Surrogate-model predictions for known or invented materials (not first-principles results)

Formula; Space group; Case; Theory; Remark; Result
Ga₂GeCN₂; P3̄m1; -; ML-r2SCAN meta-GGA; -; predicted band gap Eg 1.16 eV
amorphous Fe₀.₇₁Co₀.₁₁B₀.₁₁Hf₀.₀₇ alloy; -; -; ML-r2SCAN meta-GGA; a learned potential made the glass; formation energy per atom (E_form) 0.04 eV per atom
Mn₄GeAs₈Se₂S₃; P4̄; -; ML-DD-r2SCANH with spin-orbit coupling; -; predicted band gap Eg 1.21 eV
TiEuLi₂O₄; I4̄2m; -; ML-r2SCAN meta-GGA; -; conduction-band effective mass 1.31 mₑ
BaZr₄P₆O₂₄; R3̄; Tm_Ba defect; ML-r2SCAN with HSE06 band edges; "further charges may be stable; 4f levels left out"; acceptor level (-1/0) above Ev 6.02 eV
a-Bi₀.₈₂Ta₀.₁Ti₀.₀₈Ox; -; -; ML-r2SCAN with HSE06's shift; "a learned potential made the glass; this method failed a lab check"; predicted Tauc gap 3.27 eV
In₀.₂₅Al₀.₇₅As₀.₂₅P₀.₇₅/Cd₀.₀₆₂₅Zn₀.₉₃₇₅Se heterojunction, pseudomorphic on GaP(001); -; -; ML-HSE06 + SOC; this method failed a lab check; valence band lineup (In₀.₂₅Al₀.₇₅As₀.₂₅P₀.₇₅ measured from Zn₀.₉₃₇₅Cd₀.₀₆₂₅Se) 0.18 eV
Cu2BeSiS4; I-42m; -; ML-r2SCAN meta-GGA; -; high-frequency dielectric constant ε∞ (r2SCAN) 6.55